# Values estimated by a neural network for possibly hypothetical materials

* largely disordered Tc3Zr electrode on HfO2: ML-DFT (r2SCAN) (remark: a learned potential made the glass) unrelaxed work of separation 3.47 J/m²